Predictions of a model fitted to DFT for possibly hypothetical materials:

According to ML-r²SCAN+rVV10 with HSE06 band edges, Se vacancy in BaSe (Fm-3m) (in the growth that favours it most) (remark: further charges may be stable) has an energy of defect formation with the Fermi level at the gap centre of -1.0 eV.
At the ML model of the study of a defect (r²SCAN, against HSE06's band edges) level, indium incorporated on the nitrogen sublattice (InN) in orthorhombic Hf3O3N2 (No. 63) (remark: further charges may be stable) shows an E_form (mid-gap Fermi level, growth conditions favoring the defect) of 4.4 eV.
At the ML-r²SCAN with HSE06 band edges level, fluorine incorporated on the sulfur sublattice (FS) in tetragonal HfSn15S16O16 (No. 83) (growth conditions giving the lowest defect formation energy) (remark: further charges may be stable) shows an energy of defect formation with the Fermi level at the gap centre of -0.2 eV.
At the ML-r²SCAN+rVV10 with HSE06 band edges level, arsenic incorporated on the selenium sublattice (AsSe) in monoclinic InSe (No. 12) (growth conditions giving the lowest defect formation energy) (remark: further charges may be stable) shows an energy of defect formation with the Fermi level at the gap centre of 0.7 eV.
According to an ML model of the study of a defect (r²SCAN, against HSE06's band edges), aluminum incorporated on the silicon sublattice (AlSi) in tetragonal Ge3Si (No. 115) (remark: further charges may be stable) has an E_form (mid-gap Fermi level, growth conditions favoring the defect) of 0.0 eV.
At the ML-r²SCAN+rVV10 with HSE06 band edges level, scandium incorporated on the antimony sublattice (ScSb) in orthorhombic Sb2Se3 (No. 62) (growth conditions giving the lowest defect formation energy) (remark: further charges may be stable) shows an energy of defect formation with the Fermi level at the gap centre of 0.4 eV.
According to ML-r²SCAN with HSE06 band edges, P on Si's site in CdSiP2 (I-42d) (in the growth that favours it most) (remark: further charges may be stable) has an energy of defect formation with the Fermi level at the gap centre of 0.7 eV.
According to an ML model of the study of a defect (r²SCAN, against HSE06's band edges), the copper interstitial (Cu_i) in hexagonal Ga24GeO36 (No. 186) (remark: further charges may be stable) has an E_form (mid-gap Fermi level, growth conditions favoring the defect) of 2.1 eV.
According to ML-r²SCAN with HSE06 band edges, a sulfur self-interstitial (S_i) in trigonal Rb4Sc3Ir3S11 (No. 156) (growth conditions giving the lowest defect formation energy) (remark: further charges may be stable) has an energy of defect formation with the Fermi level at the gap centre of 1.3 eV.
According to an ML model of the study of a defect (r²SCAN, against HSE06's band edges, with one trapped carrier's self-interaction removed), the magnesium interstitial (Mg_i) in monoclinic Ba3Pd9Bi4I4Br8 (No. 12) (remark: further charges may be stable) has an E_form (mid-gap Fermi level, growth conditions favoring the defect) of 1.3 eV.
At the ML model of the study of a defect (r²SCAN+rVV10, against HSE06's band edges) level, the potassium interstitial (K_i) in monoclinic BiGa3S4 (No. 9) (remark: further charges may be stable) shows an E_form (mid-gap Fermi level, growth conditions favoring the defect) of 1.6 eV.
According to an ML model of the study of a defect (r²SCAN, against HSE06's band edges, with one trapped carrier's self-interaction removed), the hydrogen interstitial (H_i) in rhombohedral Ra3Ge2Te6 (No. 167) (remark: further charges may be stable) has an E_form (mid-gap Fermi level, growth conditions favoring the defect) of 1.5 eV.
According to an ML model of the study of a defect (r²SCAN, against HSE06's band edges), aluminum incorporated on the phosphorus sublattice (AlP) in wurtzite-derived Mg2PN3 (remark: further charges may be stable) has an E_form (mid-gap Fermi level, growth conditions favoring the defect) of 0.5 eV.
According to ML-r²SCAN with HSE06 band edges, lithium incorporated on the zinc sublattice (LiZn) in orthorhombic ZnSn2O5 (No. 63) (growth conditions giving the lowest defect formation energy) (remark: further charges may be stable) has an energy of defect formation with the Fermi level at the gap centre of 1.1 eV.
According to ML-r²SCAN+rVV10 with HSE06 band edges, a missing antimony atom (VSb) in orthorhombic LuSbSe3 (No. 62) (growth conditions giving the lowest defect formation energy) (remark: further charges may be stable) has an energy of defect formation with the Fermi level at the gap centre of 0.9 eV.
According to ML-r²SCAN+rVV10 with HSE06 band edges, a sulfur-on-oxygen antisite (SO) in monoclinic Sr2OS (No. 8) (growth conditions giving the lowest defect formation energy) (remark: further charges may be stable) has an energy of defect formation with the Fermi level at the gap centre of 1.2 eV.
At the ML-r²SCAN with HSE06 band edges level, interstitial S in Tb2ZrZnS6 (C2/c) (in the growth that favours it most) (remark: further charges may be stable) shows an energy of defect formation with the Fermi level at the gap centre of 1.1 eV.
According to an ML model of the study of a defect (r²SCAN, against HSE06's band edges), the hydrogen interstitial (H_i) in monoclinic Ta2SiO7 (No. 15) (remark: further charges may be stable) has an E_form (mid-gap Fermi level, growth conditions favoring the defect) of -0.2 eV.
At the ML-r²SCAN with HSE06 band edges level, Fe on Ta's site in Ta2Ni3S8 (Pbam) (in the growth that favours it most) (remark: further charges may be stable) shows an energy of defect formation with the Fermi level at the gap centre of 1.5 eV.
At the ML-r²SCAN with HSE06 band edges level, tantalum incorporated on the cerium sublattice (TaCe) in cubic CeO2 (No. 225) (growth conditions giving the lowest defect formation energy) (remark: further charges may be stable) shows an energy of defect formation with the Fermi level at the gap centre of 0.0 eV.
According to an ML model of the study of a defect (r²SCAN, against HSE06's band edges), Hf on Ta's site in Cu3TaSe2S2 (F-43m) (remark: further charges may be stable) has an E_form (mid-gap Fermi level, growth conditions favoring the defect) of 0.3 eV.
According to an ML model of the study of a defect (r²SCAN+rVV10, against HSE06's band edges, with one trapped carrier's self-interaction removed), thallium incorporated on the cadmium sublattice (TlCd) in rhombohedral CdAlAsPo (No. 160) (remark: further charges may be stable) has an E_form (mid-gap Fermi level, growth conditions favoring the defect) of 0.8 eV.
At the ML-r²SCAN with HSE06 band edges level, Br on F's site in ZrF4 (P21/c) (in the growth that favours it most) (remark: further charges may be stable) shows an energy of defect formation with the Fermi level at the gap centre of 1.2 eV.
At the ML-r²SCAN with HSE06 band edges level, Li on Ga's site in ScGaP2 (P-4m2) (in the growth that favours it most) (remark: further charges may be stable) shows an energy of defect formation with the Fermi level at the gap centre of 1.4 eV.